Neural-network predictions for real and hypothetical materials:

## MgZn3Se4 [P-43m], Se migration by the interstitial mechanism, path: the easiest
ML-HSE06 on a learned potential's paths results
activation energy for migration: 0.37 eV